{"compound": "MgCa3S4", "space_group": "R3m", "method": "ML-r2SCAN", "E_form [eV atom⁻¹]": -2.11}
{"compound": "Au7Ga2Sn2Zn", "space_group": "I4/mmm", "method": "ML-r2SCAN", "E_form [eV atom⁻¹]": -0.08}